Rough figures, taken from calculations and perturbed at random.

Our approximate r2SCAN+rVV10 with HSE06 band edges estimate of the hole barrier from the lower sheet into the upper for a PtTeSe/MoSeS heterobilayer (remark: this method failed a lab check: barrier for holes) is 0.00 eV.
Checked the approximate r2SCAN+rVV10 with HSE06 band edges hole barrier from the lower sheet into the upper for PtSeS on PdSe2 (remark: this method failed a lab check: barrier for holes) and got 0.61 eV.
Approximate r2SCAN+rVV10 with HSE06 band edges hole barrier from the lower sheet into the upper for a MoₓW₁₋ₓTe₂ (x = 0.5)/ZrSeS heterobilayer (remark: unreliable, as it has next to no gap; this method failed a lab check: barrier for holes): about -0.9 eV.
In the case of a SnSe/BiTeI heterobilayer (remark: unreliable, as it has next to no gap; this method failed a lab check: barrier for holes), the hole barrier from the lower sheet into the upper from approximate r2SCAN+rVV10 with HSE06 band edges is about -1.9 eV.
Approximate r2SCAN+rVV10 with HSE06 band edges hole barrier from the lower sheet into the upper for MoSeTe on MoSi2N4 (remark: this method failed a lab check: barrier for holes): about -0.55 eV.
If you need the hole barrier from the lower sheet into the upper for a MoO₃/PtO₂ heterobilayer (remark: this method failed a lab check: barrier for holes), approximate r2SCAN+rVV10 with HSE06 band edges gives about 1.55 eV.
Next is a WSSe/PbI₂ heterobilayer (remark: this method failed a lab check: barrier for holes), where approximate r2SCAN+rVV10 with HSE06 band edges puts the hole barrier from the lower sheet into the upper at about -1.59 eV.
The short answer is that the approximate r2SCAN+rVV10 with HSE06 band edges hole barrier from the lower sheet into the upper for TeO2 on MgAl2Se4 (remark: this method failed a lab check: barrier for holes) is about 0.89 eV.
Question: For a MoₓW₁₋ₓTe₂ (x = 0.75)/WS₂ heterobilayer (remark: this method failed a lab check: barrier for holes), what is the hole barrier from the lower sheet into the upper in approximate r2SCAN+rVV10 with HSE06 band edges? Answer: about -0.66 eV.
